Please note that all values here are machine-learned estimates of the indicated method's results, not actual calculations or measurements. Some random noise has been added.

This section concerns a layer of Mo(110) on a substrate of Mo-ended Mo₂B(001) with an amount of B equivalent to 0.56 ML sandwiched between them (remark: this method has passed no lab check, and failed one on pairs that react), whose interfacial work of separation in ML-r2SCAN+rVV10 is about 5.5 J/m².
Entry for Pt on Ca's site next to Sc on Ca's site in CaF2 (Fm-3m): ML-HSE06 pair binding energy for neutral defects (energy released on pairing) = 1.46 eV.
We consider As substituting for Ge at the interface of Ge(110) with an overlayer of V₃Ge (relaxed from COD 1538974) (remark: an idealized interface), for which the ML-r²SCAN segregation energy per dopant atom is -1.46 eV.
The short answer is that the ML-r²SCAN segregation energy (minimum dopant energy over interface sites minus its energy within the semiconductor) for Sb substituting for Si at the buried interface of PtGe (MnP type)-covered Si(001) (remark: an idealized interface) is -0.6 eV.
Our ML-HSE06 estimate of the association energy (energy cost of separating the pair) for neutral pair from neutral constituents for the (Hf_Ge–C_Ge) defect complex in diamond-cubic Ge is 1.21 eV.
